Values estimated by a neural network for real and hypothetical materials (not first-principles results)

## YHf2 [P6/mmm], (20-21) surface
ML-r²SCAN results
workfunction: 3.34 eV

## InP0.4375Sb0.5625/GaSb on Al0.8125Ga0.1875Sb(001)
ML-HSE06 + spin-orbit coupling results
remark: this method failed a lab check
valence-band edge of InP$_{0.4375}$Sb$_{0.5625}$ above that of GaSb: -0.23 eV

## Co$_2$IMg$_2$(10-11) [P6$_3$/mmc, #194]
ML-RPBE results
RPBE-calculated hydrogen adsorption energy ΔE_H*: -0.22 eV

## SrMg2Sn2O7 [I4/mmm]
ML-HSE06 results
predicted VBM–CBM gap: 3.68 eV

## SnTi$_2$Y [Cmcm, #63]
ML-PBEsol results
predicted VBM–CBM gap: 0.00 eV

## Cl$_6$InRbSn [P-6m2, #187]
ML-r²SCAN results
predicted VBM–CBM gap: 3.03 eV

## KLaS$_4$(001) [P4/nbm, #125]
ML-r²SCAN+rVV10 results
E$_{vac}$ − E$_{VBM}$: 1.76 eV

## AgInMg$_2$S$_4$ [Cm, #8]
ML-HSE06 results
clamped-ion dielectric permittivity ε(∞): 4.67

## AgBa$_4$Sb$_7$ [P2$_1$/c, #14]
ML-r²SCAN+rVV10 results
bulk modulus B: 35.2 GPa

## CaCu$_{16}$Ni$_{10}$Sn$_2$ [R-3m, #166]
ML-r²SCAN results
bulk modulus B: 152 GPa

## ZrIr$_2$ in contact with cadmium selenide (0001)
ML-r²SCAN results
areal energy density of the interface: 0.51 J m⁻²

## CaIn3O5(OH) [Pna21]
ML-r²SCAN results
bulk modulus B: 132 GPa

## ScPd in contact with 4H-SiC (0001)
ML-r²SCAN with HSE06 band edges results
remark: this method failed a lab check
n-type Schottky barrier height: 1.36 eV

## amorphous SiO$_2$/HfO$_2$ with a mixed-oxide dipole layer (50% Ca, 50% Yb)
ML-r²SCAN results
remark: a learned potential made the glass; this method failed a lab check; the HfO2 is largely crystalline
threshold voltage shift: -0.602 V

## Bi$_2$Mo$_3$O$_{12}$ [P2$_1$/c, #14], Bi-site Ca
an ML model of the study of a defect (r²SCAN, against HSE06's band edges, with one trapped carrier's self-interaction removed) results
remark: further charges may be stable
defect formation energy for a midgap Fermi level, minimized over the allowed atomic chemical potentials: 0.71 eV

## C$_8$KO$_8$Y [P4/mcc, #124]
ML-r²SCANh results
clamped-ion dielectric permittivity ε(∞): 3.05